ML-r2SCAN+rVV10 predicts that amorphous Al57Ge25Hf18 oxynitride with 15% N (remark: a learned potential made the glass) has a formation energy of -2.63 eV/atom. ML-DFT (r2SCAN) predicts that Co84Si10Nb6 glass (remark: a learned potential made the glass) has a formation energy of 0.01 eV/atom. ML-r2SCAN+rVV10 predicts that Ge44S42Si14 glass (remark: a learned potential made the glass) has a formation energy of -0.22 eV/atom. ML-r2SCAN+rVV10 predicts that amorphous Ni74Y26 oxide (remark: a learned potential made the glass) has a formation energy of -2.19 eV/atom. ML-DFT (r2SCAN) predicts that amorphous Si79Mo6Al15 (remark: a learned potential made the glass) has a formation energy of 0.18 eV/atom. ML-r2SCAN+rVV10 gives ZrO2-Ta2O5-Al2O3 glass (molar ratio 85.1:8:6.9) (remark: a learned potential made the glass) a formation energy of -3.52 eV/atom. ML-r2SCAN+rVV10 gives Sn0.56Ga0.22In0.22O1.78 glass (remark: a learned potential made the glass) a formation energy of -1.81 eV/atom. ML-DFT (r2SCAN) predicts that Zr54B27W19 glass (remark: a learned potential made the glass) has a formation energy of -0.09 eV/atom. ML-DFT (r2SCAN) predicts that Ir51W49 glass (remark: a learned potential made the glass) has a formation energy of 0.00 eV/atom. ML-r2SCAN+rVV10 predicts that Zr0.93Si0.07O0.8N0.8 glass (remark: a learned potential made the glass) has a formation energy of -2.58 eV/atom. ML-r2SCAN+rVV10 predicts that Ni glass (density 3.394 g/cm³) (remark: a learned potential made the glass) has a formation energy of 0.35 eV/atom. ML-r2SCAN+rVV10 predicts that amorphous Mg25Se55Te20 (remark: a learned potential made the glass) has a formation energy of -0.49 eV/atom. ML-DFT (r2SCAN) gives Fe81Co13B6 glass (remark: a learned potential made the glass) a formation energy of 0.09 eV/atom. ML-r2SCAN+rVV10 gives Al2O3-SiO2-B2O3 glass (molar ratio 28.3:55.1:16.7) (remark: a learned potential made the glass) a formation energy of -2.93 eV/atom. ML-r2SCAN+rVV10 gives GeO2-doped BaO glass (19 mol% GeO2) (remark: a learned potential made the glass) a formation energy of -2.75 eV/atom. ML-r2SCAN+rVV10 predicts that amorphous Al43Si23Ti23Y11 oxide (remark: a learned potential made the glass) has a formation energy of -3.25 eV/atom. ML-r2SCAN+rVV10 predicts that Ge47Se26Te14Sn13 glass (remark: a learned potential made the glass) has a formation energy of -0.06 eV/atom. ML-r2SCAN+rVV10 gives In2O3-Ga2O3-SiO2 glass (molar ratio 65.1:18.3:16.5) (remark: a learned potential made the glass) a formation energy of -1.94 eV/atom. ML-r2SCAN+rVV10 gives Cu59H41 glass (density 2.308 g/cm³) (remark: a learned potential made the glass) a formation energy of 0.26 eV/atom. ML-r2SCAN+rVV10 gives Al2O3-B2O3-SiO2 glass (molar ratio 28.5:25.4:46.2) (remark: a learned potential made the glass) a formation energy of -2.88 eV/atom. ML-r2SCAN+rVV10 gives B2O3-MgO-K2O-Al2O3 glass (molar ratio 62.8:23:8:6.2) (remark: a learned potential made the glass) a formation energy of -2.64 eV/atom. ML-r2SCAN+rVV10 predicts that Si0.64Al0.18Y0.13Zr0.05O1.48N0.24 glass (remark: a learned potential made the glass) has a formation energy of -2.85 eV/atom. ML-r2SCAN+rVV10 predicts that Te41Ge35Se24 glass (remark: a learned potential made the glass) has a formation energy of -0.03 eV/atom. ML-r2SCAN+rVV10 gives Se55Sb24Ge21 glass (remark: a learned potential made the glass) a formation energy of -0.15 eV/atom.